the ZnO/In₀.₁₂₅Al₀.₈₁₂₅Ga₀.₀₆₂₅N heterojunction, coherently strained to (0001)-oriented GaN was studied in ML-HSE06 with spin–orbit coupling, where its estimated energy gap of In₀.₁₂₅Al₀.₈₁₂₅Ga₀.₀₆₂₅N equals 3.99 eV.
Within ML-HSE06 with spin–orbit coupling, the AlAs₁₋ₓPₓ (x = 0.1875)/InₓAl₁₋ₓP (x = 0.125) heterojunction, coherently strained to (001)-oriented GaAs is found to have an estimated energy gap of In₀.₁₂₅Al₀.₈₇₅P of 1.95 eV.